The following values are all machine-learning estimates of the named functional's results, rather than calculations or measurements. Some random noise has been added.

Within the ML-predicted r2SCAN+rVV10 approximation, the relaxed adhesion energy (work per area to split the interface, minimized over which surface keeps the impurity) for a film of TiN (001) on CaF2 (110) with 13.3 atoms of P per square nanometre at the interface (remark: this method failed a lab check: a work of adhesion's change between two substrates) takes the value 0.3 J/m2.
Using ML-predicted r2SCAN+rVV10, we find that the relaxed work of separation (impurity left on the energetically preferred surface) for Fe (110) on baddeleyite-structured ZrO2 (001) with 5.6 atoms/nm² of Cl where the two meet (remark: this method failed a lab check: a work of adhesion's change between two substrates) is about 0.49 J/m2.
When an overlayer of Ag (001) on CaF2 (111) with Cl impurities at 9.0e14 cm⁻² at the buried interface (remark: not checked against measurements) is treated with ML-predicted r²SCAN, the relaxed film-substrate work of separation is 0.0 J/m2.
The ML-predicted r²SCAN number for the impurity-modified work of separation of the Au (111)/Y2SiO5 (-111) interface after the addition of O at a dose of 1.3e15 cm^-2 (remark: not checked against measurements) is 0.6 J/m2.
The short answer is that the ML-predicted r²SCAN relaxed work of separation (cost per unit area of detaching the film, with the impurity on the more favourable face) for the Cr (110)-on-baddeleyite-structured HfO2 (111) interface carrying 4.1 Mg atoms per square nanometre (remark: not checked against measurements) is 0.9 J/m2.
Going by ML-predicted r²SCAN, the separation energy per unit area (after relaxation, impurity kept on the side that minimizes the energy) for the CoAl (110)/Hf-terminated HfB2 (0001) interface after the addition of 8.2e14 O atoms per square centimetre (remark: not checked against measurements) should be 1.0 J/m2.
Turning to an interface holding Cl at an areal density of 2.8 nm^-2 between Pt (001) and LiTaO3 (10-10) (remark: not checked against measurements), the ML-predicted r²SCAN impurity-modified work of separation amounts to 0.14 J/m2.
ML-predicted r²SCAN relaxed separation work (lower of the values for leaving the impurity on the film or on the substrate) for the Pd (111)-on-baddeleyite-structured HfO2 (111) interface carrying an amount of N equivalent to 0.67 ML (remark: not checked against measurements): 0.12 J/m2.
For the Pt (111)/VN (001) stack with F at 6.5 atoms per nm² between the layers (remark: not checked against measurements), we find the ML-predicted r²SCAN relaxed interfacial work of separation to be 0.4 J/m2.
